Surrogate-model predictions for possibly hypothetical materials (not calculations).

[ML-r²SCAN] amorphous Y44Si39La17 oxide (remark: a learned potential made the glass): static dielectric constant = 13.8
[ML-r²SCAN] amorphous Mo51Hf49 oxide (remark: a learned potential made the glass): static dielectric constant = 14.5
[ML-r²SCAN] amorphous 74.2SiO2·25.8Ta2O5 (remark: a learned potential made the glass): static dielectric constant = 7.7
[ML-r²SCAN] amorphous 67.4SiO2·27.4GeO2·5.3P2O5 (remark: a learned potential made the glass): static dielectric constant = 4.35
[ML-r²SCAN] amorphous 79.5CaO·12.7Nb2O5·7.8Ta2O5 (remark: a learned potential made the glass): static dielectric constant = 16.1
[ML-r²SCAN] amorphous 41Bi2O3·30Ga2O3·29Nb2O5 (remark: a learned potential made the glass): static dielectric constant = 21.9
[ML-r²SCAN] amorphous B64Pd36 oxide (remark: a learned potential made the glass): static dielectric constant = 7.8
[ML-r²SCAN] a-Hf0.85B0.12Si0.03O1.181N0.506 (remark: a learned potential made the glass): static dielectric constant = 20.3
[ML-r²SCAN] amorphous 75.4In2O3·12.3GeO2·12.3ZnO (remark: a learned potential made the glass): static dielectric constant = 15.5
[ML-r²SCAN] amorphous 87SnO2·9Ga2O3·4In2O3 (remark: a learned potential made the glass): static dielectric constant = 14.4
[ML-r²SCAN] amorphous Si64Ni36 oxynitride with 68% N (remark: a learned potential made the glass): static dielectric constant = 9.3
[ML-r²SCAN] a-Ta45N47H8 (ρ = 2.975 g/cm³) (remark: a learned potential made the glass): static dielectric constant = 15.6
[ML-r²SCAN] amorphous Cu80Hf15Zn5 oxide (remark: a learned potential made the glass): static dielectric constant = 15.0
[ML-r²SCAN] amorphous 81HfO2·14TiO2·5MgO (remark: a learned potential made the glass): static dielectric constant = 20.1
[ML-r²SCAN] amorphous Al58Sn35La7 oxide (remark: a learned potential made the glass): static dielectric constant = 12.2
[ML-r²SCAN] amorphous 76GeO2·15ZnO·9SiO2 (remark: a learned potential made the glass): static dielectric constant = 6.67